Estimates from a network trained on simulations for real and hypothetical materials (not first-principles results):

| crystal | symmetry | case | theory | remark | result |
|---|---|---|---|---|---|
| Ca4In(SH)S5 | R-3m, #166 | - | ML-HSE06, on the structure from r2SCAN+rVV10 | - | electronic permittivity in HSE06 4.85 |
| K2LiSb | Cmcm, #63 | - | ML-r2SCAN and r2SCAN+rVV10 | - | static dielectric constant 9.8 |
| Ni12SiB5 | Immm, #71 | B–Si antisite pair, charge: 0 | ML-r²SCAN | - | energy to exchange two nearby atoms 1.52 eV |
| Cs3Sr2Ta3O10 | I4/m, #87 | - | ML-HSE | - | predicted band gap 0.38 eV |
| Pmn21 Cu2ZnSiS4(010) on P63/mmc Ti3Al(0001) | - | - | ML-r2SCAN+rVV10 | this method failed a lab check | work of separation 2.32 J/m² |
| Hf5Ga3 in contact with SiGe(110) | - | - | ML-r²SCAN | - | interface energy 0.17 J/m² |
| Si3AgTe4Se4 | P2/c, #13 | - | ML-r2SCAN+rVV10 | - | shear modulus 9.2 GPa |
| CoAl(110) on CaF2(110) (fluorite structure) | - | - | ML-r2SCAN+rVV10 with HSE06 band edges | - | electron barrier 3.82 eV |